Estimates, from a fitted model

ML-estimated formation enthalpy [eV/atom]:
MgP$_2$ (I4$_1$22), -0.51
Sr$_2$P$_2$SeO$_9$ (P$\bar{1}$), -2.6
K$_3$S, -0.9
Ba$_6$HfS$_8$, -2.3
InGe$_{11}$, 0.03
Zr$_3$Ge, -0.62
HoMn$_3$Ga$_6$SCl$_{25}$, -1.5
Ni$_5$B$_3$, -0.29
Fe$_{0.323}$SbOs$_{0.7}$, 0.00
Te3Sb, -0.08
Rb$_6$As$_4$Se$_9$, -0.8
WSi, -0.24
Ba$_3$SnCd$_{12}$S$_{16}$, -1.0
Cd3N2, 0.25
Ba(HS)$_2$, -1.1
Ti3Pd7Pt10, -0.50
SbBr$_2$, -0.55
LaCs$_2$KCl$_6$, -2.5
YbCr$_6$Pb$_6$, 0.04
Ca0.67Yb0.33F2.36, -4.2
ordered Hf$_{0.6}$Zr$_{0.4}$S$_2$, -1.8
Cs$_2$Mg$_3$H$_8$, -0.31
Zn3BiP3, -0.21
Zn$_3$Al$_2$(SiO$_4$)$_3$, -2.9
Re1 Sn12, -0.03
Li$_{0.4}$In$_{1.6}$ (Fd$\bar{3}$m), -0.15
InCl$_3$, -1.4
Rb2PbI6, -1.0
Cs$_3$Te$_2$Br$_7$, -1.3
SbIO (P2$_1$/c), -0.9
GeBRh, -0.31
Cu12Cl4S13 (I-43m), -0.35